Rh(001)/HfGeO4(112) (scheelite type) / ML-r²SCAN+rVV10 with HSE06 band edges / electron injection barrier: 3.02 eV
Sb(0001)/Li2O(110) (antifluorite type) / ML-r²SCAN+rVV10 with HSE06 band edges / electron injection barrier: 4.51 eV
Re(0001)/SiO2(110) (rutile structure) / ML-r²SCAN+rVV10 with HSE06 band edges / electron injection barrier: 3.70 eV
AgMg(110)/LaOCl(001) (matlockite type) / ML-r²SCAN+rVV10 with HSE06 band edges / electron injection barrier: 1.27 eV
Cd(0001) on LaInO3(100) (orthorhombic perovskite structure) / ML-r²SCAN+rVV10 with HSE06 band edges / electron injection barrier: 1.29 eV
Pd(001)/ZnF2(100) (rutile type) / ML-r²SCAN+rVV10 with HSE06 band edges / electron injection barrier: 1.88 eV
Pd(111)/LiCl(001) (rock salt type) / ML-r²SCAN+rVV10 with HSE06 band edges / electron injection barrier: 4.34 eV
CoAl(110)/NaF(110) (rock salt type) / ML-r²SCAN+rVV10 with HSE06 band edges / electron injection barrier: 2.82 eV